ML estimates for possibly hypothetical materials.

## cubic Y4PtAg in F-43m, cubic
ML-DFT (r2SCAN) results
volume-specific absorption cross-section σ_abs/V of a small sphere in H₂O (700–1350 nm): 5.73 μm²/μm³

## tetragonal In4Cu8S3 in P-421c, tetragonal
ML-DFT (r2SCAN) results
volume-specific absorption cross-section σ_abs/V of a small sphere in H₂O (700–1350 nm): 5.39 μm²/μm³

## cubic ZrTaCo4 in F-43m, cubic
ML-DFT (r2SCAN) results
volume-specific absorption cross-section σ_abs/V of a small sphere in H₂O (700–1350 nm): 3.42 μm²/μm³

## monoclinic Sc2GaB6 in P2/m, monoclinic
ML-DFT (r2SCAN) results
volume-specific absorption cross-section σ_abs/V of a small sphere in H₂O (700–1350 nm): 6.89 μm²/μm³

## monoclinic ordered Rb1.5Na1.5Cr2H2 in C2/m, monoclinic
ML-DFT (r2SCAN) results
volume-specific absorption cross-section σ_abs/V of a small sphere in H₂O (700–1350 nm): 9.4 μm²/μm³

## orthorhombic Ag2SbS3 in Immm, orthorhombic
ML-DFT (r2SCAN) results
volume-specific absorption cross-section σ_abs/V of a small sphere in H₂O (700–1350 nm): 9.9 μm²/μm³

## monoclinic Y2Sc3Al5Rh5 in C2/m, monoclinic
ML-DFT (r2SCAN) results
volume-specific absorption cross-section σ_abs/V of a small sphere in H₂O (700–1350 nm): 5.61 μm²/μm³

## CaAl2 in Fm-3m
ML-DFT (r2SCAN) results
volume-specific absorption cross-section σ_abs/V of a small sphere in H₂O (700–1350 nm): 4.93 μm²/μm³

## ZnAgAl in Amm2
ML-DFT (r2SCAN) results
volume-specific absorption cross-section σ_abs/V of a small sphere in H₂O (700–1350 nm): 2.38 μm²/μm³

## tetragonal Mg6Ti4Zn5 in I4/mmm, tetragonal
ML-DFT (r2SCAN) results
volume-specific absorption cross-section σ_abs/V of a small sphere in H₂O (700–1350 nm): 4.01 μm²/μm³

## SrYSi4 in P6/mmm
ML-DFT (r2SCAN) results
volume-specific absorption cross-section σ_abs/V of a small sphere in H₂O (700–1350 nm): 3.88 μm²/μm³

## Ca3La2Mg3Si4 in R-3m
ML-DFT (r2SCAN) results
volume-specific absorption cross-section σ_abs/V of a small sphere in H₂O (700–1350 nm): 4.27 μm²/μm³

## tetragonal YCu2Ni2Pd2 in I4/mmm, tetragonal
ML-DFT (r2SCAN) results
volume-specific absorption cross-section σ_abs/V of a small sphere in H₂O (700–1350 nm): 4.59 μm²/μm³

## orthorhombic Sc6Rh2Au in Immm, orthorhombic
ML-DFT (r2SCAN) results
volume-specific absorption cross-section σ_abs/V of a small sphere in H₂O (700–1350 nm): 4.93 μm²/μm³

## Sc2GaC in R-3m
ML-DFT (r2SCAN) results
volume-specific absorption cross-section σ_abs/V of a small sphere in H₂O (700–1350 nm): 6.17 μm²/μm³

## MgCrIr2 in P-6m2
ML-DFT (r2SCAN) results
volume-specific absorption cross-section σ_abs/V of a small sphere in H₂O (700–1350 nm): 3.18 μm²/μm³

## Ni6Mg2NbN in P4/mmm
ML-DFT (r2SCAN) results
volume-specific absorption cross-section σ_abs/V of a small sphere in H₂O (700–1350 nm): 5.49 μm²/μm³

## monoclinic Ta3Ti2Fe4Si6 in P21/m, monoclinic
ML-DFT (r2SCAN) results
volume-specific absorption cross-section σ_abs/V of a small sphere in H₂O (700–1350 nm): 4.64 μm²/μm³

## orthorhombic Sr3Co4Sn4 in Immm, orthorhombic
ML-DFT (r2SCAN) results
volume-specific absorption cross-section σ_abs/V of a small sphere in H₂O (700–1350 nm): 6.28 μm²/μm³

## orthorhombic Sc2Pt5Ta in Pbam, orthorhombic
ML-DFT (r2SCAN) results
volume-specific absorption cross-section σ_abs/V of a small sphere in H₂O (700–1350 nm): 3.75 μm²/μm³

## rhombohedral SrIrInSn in R3m, rhombohedral
ML-DFT (r2SCAN) results
volume-specific absorption cross-section σ_abs/V of a small sphere in H₂O (700–1350 nm): 6.79 μm²/μm³

## orthorhombic SrCa2Zn2 in Cmmm, orthorhombic
ML-DFT (r2SCAN) results
volume-specific absorption cross-section σ_abs/V of a small sphere in H₂O (700–1350 nm): 5.21 μm²/μm³

## tetragonal Na2CuIn2 in P42/mnm, tetragonal
ML-DFT (r2SCAN) results
volume-specific absorption cross-section σ_abs/V of a small sphere in H₂O (700–1350 nm): 4.46 μm²/μm³

## orthorhombic Ba3N3In2 in Cmcm, orthorhombic
ML-DFT (r2SCAN) results
volume-specific absorption cross-section σ_abs/V of a small sphere in H₂O (700–1350 nm): 7.07 μm²/μm³

## orthorhombic Zr3CCu in Pmmn, orthorhombic
ML-DFT (r2SCAN) results
volume-specific absorption cross-section σ_abs/V of a small sphere in H₂O (700–1350 nm): 5.64 μm²/μm³

## orthorhombic YRhSn2 in Cmcm, orthorhombic
ML-DFT (r2SCAN) results
volume-specific absorption cross-section σ_abs/V of a small sphere in H₂O (700–1350 nm): 5.39 μm²/μm³

## orthorhombic Sr2CaMg in Pmc21, orthorhombic
ML-DFT (r2SCAN) results
volume-specific absorption cross-section σ_abs/V of a small sphere in H₂O (700–1350 nm): 5.77 μm²/μm³

## orthorhombic La5IrIn2 in Pbam, orthorhombic
ML-DFT (r2SCAN) results
volume-specific absorption cross-section σ_abs/V of a small sphere in H₂O (700–1350 nm): 5.84 μm²/μm³

## hexagonal Ca5InAl5 in P-6m2, hexagonal
ML-DFT (r2SCAN) results
volume-specific absorption cross-section σ_abs/V of a small sphere in H₂O (700–1350 nm): 5.67 μm²/μm³

## Ca2Pt2IrGe3 in Cm
ML-DFT (r2SCAN) results
volume-specific absorption cross-section σ_abs/V of a small sphere in H₂O (700–1350 nm): 6.24 μm²/μm³

## orthorhombic CrGe4 in Cmmm, orthorhombic
ML-DFT (r2SCAN) results
volume-specific absorption cross-section σ_abs/V of a small sphere in H₂O (700–1350 nm): 3.28 μm²/μm³

## rhombohedral Ni6IrZn3 in R32, rhombohedral
ML-DFT (r2SCAN) results
volume-specific absorption cross-section σ_abs/V of a small sphere in H₂O (700–1350 nm): 3.57 μm²/μm³